Estimates for ideal, clean interfaces

We ran surrogate r2SCAN+rVV10 on P63/mmc Ti2InN(0001) on Pm-3n Nb3Pt(110) and found that its work of separation is 5.1 J/m².

We ran surrogate r2SCAN+rVV10 on cubic LuRh2(100) deposited on orthorhombic Zr3AlN(021) and found that its work of separation is 4.5 J/m².

We ran surrogate r2SCAN+rVV10 on cubic HfB12(110) deposited on NaCl-type InTe(100) and found that its work of separation is 1.6 J/m².

When cubic LaS(100) deposited on orthorhombic RuP2(101) is calculated with surrogate r2SCAN+rVV10 (remark: this method failed a lab check: work of separation), the work of separation is 2.3 J/m².

When hexagonal Mg(0001) deposited on tetragonal W2B(101) is calculated with surrogate r2SCAN+rVV10, the work of separation is 2.8 J/m².

We ran surrogate r2SCAN+rVV10 on tetragonal TiAl(110) deposited on tetragonal Nb4O5(100) and found that its work of separation is 3.1 J/m².

When hexagonal LiPd(0001) deposited on hexagonal MoS2(0001) is calculated with surrogate r2SCAN+rVV10 (remark: this method failed a lab check: work of separation), the work of separation is 1.7 J/m².

We ran surrogate r2SCAN+rVV10 on rhombohedral B(10-11) deposited on cubic SrO(100) and found that its work of separation is 1.6 J/m².

We ran surrogate r2SCAN+rVV10 on cubic TaC(100) deposited on tetragonal PtS(001) (remark: this method failed a lab check: work of separation) and found that its work of separation is 1 J/m².

We ran surrogate r2SCAN+rVV10 on cubic FeRh(110) deposited on hexagonal Sc5Ge3(10-10) and found that its work of separation is 3.2 J/m².

When bct In(101) deposited on hexagonal perovskite Ba5Nb4O15(0001) is calculated with surrogate r2SCAN+rVV10 (remark: this method failed a lab check: work of separation), the work of separation is 0.5 J/m².

We ran surrogate r2SCAN+rVV10 on C2/c MgGeO3(11-1) on Cmce FeSi2(110) and found that its work of separation is 1.5 J/m².

We ran surrogate r2SCAN+rVV10 on hexagonal WS2(0001) deposited on cubic Xe(111) and found that its work of separation is 0.1 J/m².

We ran surrogate r2SCAN+rVV10 on P63/mmc AlTi4N3(0001) on Fm-3m LaSb(100) and found that its work of separation is 2.3 J/m².

We ran surrogate r2SCAN+rVV10 on hexagonal LaCu2(10-11) deposited on orthorhombic BaI2(100) (remark: this method failed a lab check: work of separation) and found that its work of separation is 0.5 J/m².

We ran surrogate r2SCAN+rVV10 on B2 NdHg(110) deposited on β-Ta2N(10-10) and found that its work of separation is 2.8 J/m².

When hexagonal NbB2(0001) deposited on monoclinic Ta2O5(110) is calculated with surrogate r2SCAN+rVV10 (remark: this method failed a lab check: work of separation), the work of separation is 2.3 J/m².

When hexagonal AuSn(0001) deposited on trigonal Ti6O(0001) is calculated with surrogate r2SCAN+rVV10, the work of separation is 3.4 J/m².

When monoclinic ZrTe3(001) deposited on tetragonal Ca4As2O(001) is calculated with surrogate r2SCAN+rVV10 (remark: this method failed a lab check: work of separation), the work of separation is 0.5 J/m².

When cubic LaRh2(110) deposited on cubic LuS(100) is calculated with surrogate r2SCAN+rVV10, the work of separation is 2.7 J/m².

We ran surrogate r2SCAN+rVV10 on D019 Ti3Al(10-10) deposited on orthorhombic PbCl2(001) (remark: this method failed a lab check: work of separation) and found that its work of separation is 1.8 J/m².

We ran surrogate r2SCAN+rVV10 on tetragonal FePt(001) deposited on orthorhombic SrSn(001) and found that its work of separation is 2.2 J/m².

When inverse perovskite Ti3AlN(111) deposited on monoclinic Ni3Sn4(001) is calculated with surrogate r2SCAN+rVV10, the work of separation is 3.1 J/m².

When cubic Ti2C(100) deposited on orthorhombic GeS(100) is calculated with surrogate r2SCAN+rVV10 (remark: this method failed a lab check: work of separation), the work of separation is 2.2 J/m².